Estimates from a network trained on simulations for materials that may not exist.

We ran ML-r2SCAN meta-GGA on ZrTi on amorphous Al2O3 (remark: a learned potential made the glass) and found that its work of adhesion Wad for rigid separation is 4.0 J/m2. We ran ML-r2SCAN meta-GGA on the amorphous HfSiO4/crystalline MoC interface (remark: a learned potential made the glass) and found that its work of adhesion Wad for rigid separation is 0.9 J/m2. When the amorphous Al2O3/largely disordered ScTa interface is calculated with ML-r2SCAN meta-GGA (remark: a learned potential made the glass), the work of adhesion Wad for rigid separation is 4.5 J/m2. When the amorphous HfO2/Ru3Si interface is calculated with ML-r2SCAN meta-GGA (remark: a learned potential made the glass), the work of adhesion Wad for rigid separation is 1.8 J/m2. When Ga3Sr on amorphous HfSiO4 is calculated with ML-r2SCAN meta-GGA (remark: a learned potential made the glass), the work of adhesion Wad for rigid separation is 1.5 J/m2. We ran ML-r2SCAN meta-GGA on the amorphous ZrO2/Ta3Ca interface (remark: a learned potential made the glass) and found that its work of adhesion Wad for rigid separation is 3.0 J/m2. When crystalline Hf3TiC4 on amorphous ZrO2 with 2 O/nm² between them is calculated with ML-r2SCAN meta-GGA (remark: a learned potential made the glass), the work of adhesion Wad for rigid separation is 4.6 J/m2. We ran ML-r2SCAN meta-GGA on Pd3Bi on amorphous HfO2 (remark: a learned potential made the glass) and found that its work of adhesion Wad for rigid separation is 0.5 J/m2. We ran ML-r2SCAN meta-GGA on the amorphous HfO2/Mg3Pt interface (remark: a learned potential made the glass) and found that its work of adhesion Wad for rigid separation is 2.0 J/m2. We ran ML-r2SCAN meta-GGA on the amorphous SiO2/Mn3Mg interface (remark: a learned potential made the glass) and found that its work of adhesion Wad for rigid separation is 1.2 J/m2. We ran ML-r2SCAN meta-GGA on the amorphous HfO2/largely disordered Ni3Hf interface, with 2 O/nm² at the interface (remark: a learned potential made the glass) and found that its work of adhesion Wad for rigid separation is 3.8 J/m2. We ran ML-r2SCAN meta-GGA on the amorphous HfSiO4/crystalline Ta interface (remark: a learned potential made the glass) and found that its work of adhesion Wad for rigid separation is 2.6 J/m2. When the amorphous SiO2/crystalline Hf3Au interface is calculated with ML-r2SCAN meta-GGA (remark: a learned potential made the glass), the work of adhesion Wad for rigid separation is 2.9 J/m2. We ran ML-r2SCAN meta-GGA on Al3Ga on amorphous Al2O3 with 7 O/nm² between them (remark: a learned potential made the glass) and found that its work of adhesion Wad for rigid separation is 3.1 J/m2. We ran ML-r2SCAN meta-GGA on the amorphous HfSiO4/Zr3Pb interface (remark: a learned potential made the glass) and found that its work of adhesion Wad for rigid separation is 1.3 J/m2. We ran ML-r2SCAN meta-GGA on largely disordered AlCd on amorphous ZrO2 (remark: a learned potential made the glass) and found that its work of adhesion Wad for rigid separation is 1.9 J/m2. When the amorphous HfO2/crystalline Mo3WC4 interface is calculated with ML-r2SCAN meta-GGA (remark: a learned potential made the glass), the work of adhesion Wad for rigid separation is 1.4 J/m2. We ran ML-r2SCAN meta-GGA on the amorphous ZrO2/Hf3Be interface (remark: a learned potential made the glass) and found that its work of adhesion Wad for rigid separation is 4.4 J/m2. When the amorphous HfO2/crystalline Hf3WC4 interface is calculated with ML-r2SCAN meta-GGA (remark: a learned potential made the glass), the work of adhesion Wad for rigid separation is 2.1 J/m2. When the amorphous HfO2/In3Ca interface, with 2 O/nm² at the interface is calculated with ML-r2SCAN meta-GGA (remark: a learned potential made the glass), the work of adhesion Wad for rigid separation is 2.4 J/m2. When the amorphous Al2O3/Ti3W interface, with 7 O/nm² at the interface is calculated with ML-r2SCAN meta-GGA (remark: a learned potential made the glass), the work of adhesion Wad for rigid separation is 2.4 J/m2. We ran ML-r2SCAN meta-GGA on crystalline Nb3Ta on amorphous HfO2 (remark: a learned potential made the glass) and found that its work of adhesion Wad for rigid separation is 3.0 J/m2. We ran ML-r2SCAN meta-GGA on the amorphous SiO2/Rh3La interface (remark: a learned potential made the glass) and found that its work of adhesion Wad for rigid separation is 1.4 J/m2. We ran ML-r2SCAN meta-GGA on the amorphous ZrO2/Hf3Bi interface (remark: a learned potential made the glass) and found that its work of adhesion Wad for rigid separation is 2.6 J/m2. We ran ML-r2SCAN meta-GGA on the amorphous SiO2/MgNi interface (remark: a learned potential made the glass) and found that its work of adhesion Wad for rigid separation is 1.1 J/m2. When crystalline Ru3Ti on amorphous Al2O3 is calculated with ML-r2SCAN meta-GGA (remark: a learned potential made the glass), the work of adhesion Wad for rigid separation is 2.6 J/m2. When the amorphous ZrO2/crystalline Nb3Cr interface is calculated with ML-r2SCAN meta-GGA (remark: a learned potential made the glass), the work of adhesion Wad for rigid separation is 3.4 J/m2. When the amorphous Al2O3/crystalline TaZrN2 interface is calculated with ML-r2SCAN meta-GGA (remark: a learned potential made the glass), the work of adhesion Wad for rigid separation is 1.1 J/m2. We ran ML-r2SCAN meta-GGA on the amorphous Al2O3/crystalline Ti3HfC4 interface, with 2 O/nm² at the interface (remark: a learned potential made the glass) and found that its work of adhesion Wad for rigid separation is 3.4 J/m2. We ran ML-r2SCAN meta-GGA on the amorphous ZrO2/crystalline IrZn interface (remark: a learned potential made the glass) and found that its work of adhesion Wad for rigid separation is 1.6 J/m2. We ran ML-r2SCAN meta-GGA on the amorphous Al2O3/crystalline AlMo interface, with 7 O/nm² at the interface (remark: a learned potential made the glass) and found that its work of adhesion Wad for rigid separation is 2.1 J/m2. We ran ML-r2SCAN meta-GGA on the amorphous SiO2/Cd3Sr interface (remark: a learned potential made the glass) and found that its work of adhesion Wad for rigid separation is 1.4 J/m2.